At the ML-r2SCAN+U and HSE06 level, K3Mg2Tl3Cu6F22 (space group C2) shows a static dielectric constant ε_0 of 11.6. According to ML-DFT (r2SCAN), YGaTeO6 (space group P-31c) has a static dielectric constant ε_0 of 12.3. At the ML-DFT (r2SCAN) level, LaZn2O2(PO4) (space group I-4m2) shows a static dielectric constant ε_0 of 11.5. According to ML-DFT (r2SCAN), Cu3AsS3 (space group P2_13) has a static dielectric constant ε_0 of 12.2. According to ML-r2SCAN+U and HSE06, Li5CoF8 (space group Cmmm) has a static dielectric constant ε_0 of 6.9. At the ML-DFT (r2SCAN) level, Bi2Ge2O7 (space group P-1) shows a static dielectric constant ε_0 of 24.3. According to ML-DFT (r2SCAN), Li2AgAs (space group Pnma) has a static dielectric constant ε_0 of 20.9. According to ML-hybrid DFT (HSE06), Ho3InO6 (space group R-3) has a static dielectric constant ε_0 of 11.5. According to ML-DFT (r2SCAN), V4Cr4Cd3CoS16 (space group P6_3mc) has a static dielectric constant ε_0 of 14.2. At the ML-r2SCAN and r2SCAN+rVV10 level, BaAs2O4 (space group C2) shows a static dielectric constant ε_0 of 8.1. According to ML-r2SCAN+U and HSE06, SrCaU2O8 (space group C2/m) has a static dielectric constant ε_0 of 16.0. At the ML-r2SCAN+rVV10 level, YInTe3 (space group R3m) shows a static dielectric constant ε_0 of 13.6. At the ML-r2SCAN+rVV10 level, Cu3AgP8 (space group P2_1) shows a static dielectric constant ε_0 of 15.0. At the ML-DFT (r2SCAN) level, KScS2 (space group R-3m) shows a static dielectric constant ε_0 of 12.8. According to ML-DFT (r2SCAN), Li2BeGa3SiS7 (space group P4/mnc) has a static dielectric constant ε_0 of 10.7. At the ML-r2SCAN and r2SCAN+rVV10 level, Cs3SbS4 (space group Pnma) shows a static dielectric constant ε_0 of 7.5. At the ML-r2SCAN+U and HSE06 level, Ba2V3O8 (space group Pba2) shows a static dielectric constant ε_0 of 14.3. At the ML-r2SCAN+rVV10 level, Y2Sn3Te6 (space group C2/m) shows a static dielectric constant ε_0 of 76. At the ML-DFT (r2SCAN) level, Na3Sr2Ti2Ga3O12 (space group P6_3/mmc) shows a static dielectric constant ε_0 of 21.1. At the ML-r2SCAN+U, with HSE06's ε∞ level, HfV(PO4)3 (space group R3c) shows a static dielectric constant ε_0 of 14.0. According to ML-r2SCANh, Cu2HgSiSe4 (space group Pmn21) has a static dielectric constant ε_0 of 13.2. At the ML-DFT (r2SCAN) level, Ta2RuPtSn2 (space group I-42d) shows a static dielectric constant ε_0 of 27.4. At the ML-r2SCAN and HSE06 level, CaZrTi2O7 (space group C2) shows a static dielectric constant ε_0 of 17.5. According to ML-r2SCAN0, Ca4Ge5Sb2O17 (space group P2_1/m) has a static dielectric constant ε_0 of 9.9. According to ML-DFT (r2SCAN), Ba2SrMoO6 (space group C2/m) has a static dielectric constant ε_0 of 29.9. At the ML-r2SCAN+U and HSE06 level, Ca3MnFe2O8 (space group P2_1) shows a static dielectric constant ε_0 of 21.5. At the ML-r2SCAN0 level, Sr6HfO8 (space group Fm-3m) shows a static dielectric constant ε_0 of 12.3. According to ML-r2SCAN+U, ZnSrPt2O6 (space group Cmmm) has a static dielectric constant ε_0 of 14.0. At the ML-r2SCAN+U and HSE06 level, RbCeCr2O8 (space group C2/m) shows a static dielectric constant ε_0 of 8.6. According to ML-DFT (r2SCAN), Ga3AsS3 (space group Pmn21) has a static dielectric constant ε_0 of 10.0. At the ML-DFT (r2SCAN) level, Na5H7S4O18 (space group P-1) shows a static dielectric constant ε_0 of 5.75. According to ML-r2SCAN+U and HSE06, Cs2MgSiO4 (space group Cmc2_1) has a static dielectric constant ε_0 of 8.1.